These calculated values have been blurred a little, so none is exact.

The entry for Sb_Si in the film at the a-Ti$_{0.50}$Si$_{0.50}$/Si interface (sample 6, site 1, neighbors: 2 Ti, 4 Si) records the approximate HSE06 + SOC ΔE$_{seg}$ (bulk reference) as -0.65 eV.
The approximate HSE06 + SOC data give the ΔE$_{seg}$ (bulk reference) for the Al_Si defect coordinated to 1 Ge and 3 Si at site 1 in plane 1 of Si$_{0.5}$Ge$_{0.5}$/a-Ti$_{0.33}$(Si,Ge)0.67 junction sample 3 as -0.5 eV.
Within approximate HSE06 (VASP, unrelaxed), the ΔE$_{seg}$ (bulk reference) for Si-site P at the junction of amorphous Ti$_{0.50}$(Si,Ge)0.50 with Si$_{0.5}$Ge$_{0.5}$ (wide sample no. 3, plane 5, site no. 3, local environment: 1 Ge, 3 Si) comes to about -0.59 eV.
In the case of P for Si in plane 3 (site 1, with 1 Ge and 3 Si as neighbours) at a contact of amorphous Ti0.50(Si,Ge)0.50 on Si0.5Ge0.5, wide sample 10, the ΔE$_{seg}$ (bulk reference) from approximate r²SCAN (VASP, relaxed) is -0.78 eV.
Q: What is the approximate r²SCAN (VASP, relaxed, k points: 4, spin orbit: False) ΔE$_{seg}$ (bulk reference) for In for Si in plane 3 (site 2, with 4 Si as neighbours) at a contact of amorphous Ti0.50Si0.50 on Si, sample 1? A: about -0.53 eV.
For a system consisting of S for Si in plane 2 (site 1, with 3 Ge and 1 Si as neighbours) at a contact of amorphous Ti0.50(Si,Ge)0.50 on Si0.5Ge0.5, sample 10, the approximate r²SCAN (Ansatz, unrelaxed) ΔE$_{seg}$ (bulk reference) is about -1.22 eV.
For a system consisting of Sb for Ge in plane 2 (site 4, with 1 Ti, 3 Ge and 1 Si as neighbours) at a contact of amorphous Ti0.33(Si,Ge)0.67 on Si0.5Ge0.5, sample 4, the approximate HSE06 + SOC ΔE$_{seg}$ (bulk reference) is about -0.3 eV.
Modelling P replacing Si in atomic layer 5 of the interface between amorphous Ti$_{0.50}$(Si,Ge)0.50 and Si$_{0.5}$Ge$_{0.5}$ (site 3, coordinated to 4 Si, wide sample 4) with approximate HSE06 (VASP, unrelaxed), one finds that the ΔE$_{seg}$ (bulk reference) is -0.7 eV.
Our approximate HSE06 + SOC estimate of the ΔE$_{seg}$ (bulk reference) for substitutional Sn on Si site 1 of plane 4, with 4 Si nearest neighbors, in sample 14 of an amorphous Ti$_{0.50}$Si$_{0.50}$ contact to Si is 0.0 eV.
The short answer is that the approximate r²SCAN (VASP, relaxed, k points: 4, spin orbit: False) ΔE$_{seg}$ (bulk reference) for Sn for Si in plane 1 (site 1, with 3 Ti, 2 Ge and 1 Si as neighbours) at a contact of amorphous Ti0.62(Si,Ge)0.38 on Si0.5Ge0.5, sample 3 is -0.27 eV.
Approximate r²SCAN (VASP, relaxed) ΔE$_{seg}$ (bulk reference) for substitutional P on Si site 3 of plane 3, with 4 Si nearest neighbors, in sample 2 of an amorphous Co$_{0.50}$Si$_{0.50}$ contact to Si: -0.73 eV.
